According to ML-r2SCAN+rVV10, Li₂CdCuBr₄ [Pmn2₁] has an effective mass of holes of 4.3 mₑ.

At the ML-r²SCAN level, K3Cl2F [P21/c] shows an effective mass of holes of 9.1 mₑ.